Surrogate-model predictions

When antisite calcium on the fluorine sublattice (Ca_F) in CaCuF4 in No. 88 is calculated with ML-r²SCAN with HSE06 band edges (remark: further charges may be stable), the (0/−1) charge transition level above the VBM is 4.62 eV.
When CaHfO3 (010) [Pnma] covered by Pd (100) is calculated with ML-r²SCAN+rVV10 (remark: this method failed a lab check), the work per unit area to separate the interface into two free surfaces is 1.68 J m-2.
We ran ML-DFT (r2SCAN) on an amorphous SiO2–HfO2 dielectric stack incorporating a layer of Mo–Pa–O with cation fractions of 75% Mo and 25% Pa (remark: a learned potential made the glass; this method failed a lab check; the HfO2 is largely crystalline) and found that its ΔV_th is -0.256 V.
We ran ML-DFT (r2SCAN) on Y4Sb7P7Au4 in No. 8 and found that its formation enthalpy is -0.59 eV per atom.
When Na4(H6SeO6)(P4O12)·2H2O in No. 15 is calculated with ML-DFT (r2SCAN), the electron effective mass is 0.79 m0.
We ran ML-r²SCAN+rVV10 on melt-quenched amorphous As0.22Sb0.31Se0.47 (remark: a learned potential made the glass) and found that its per-atom formation energy is -0.08 eV per atom.
When potassium periodate in No. 88 is calculated with ML-hybrid DFT (HSE06) (remark: without LO-TO splitting), the highest phonon wavenumber at q = 0 (without LO–TO splitting) is 886 cm⁻¹.
We ran ML-DFT (r2SCAN) on CaPt9Sb2 in P4/mmm and found that its bulk modulus B is 190 GPa.
When SrO (001) (rock salt type) covered by Ba (110) is calculated with ML-r²SCAN+rVV10 (remark: this method failed a lab check), the reversible work per unit area to separate the interface into two free surfaces is 0.46 J m-2.
We ran ML-r²SCAN+rVV10 with HSE06 band edges on the Ca2Nb2O7 (110)/AlAsO4 (01-12) interface and found that its valence band offset of Ca2Nb2O7 with respect to AlAsO4 is 2.51 eV.
We ran ML-r²SCAN+rVV10 on C12H8AgN3O5 in No. 2 and found that its electron effective mass is 5.7 m0.
We ran ML-r²SCAN+rVV10 on BeSe (110) covered by Ba3MgNb2O9 (11-20) (remark: this method failed a lab check) and found that its work per unit area to separate the interface into two free surfaces is 1.19 J m-2.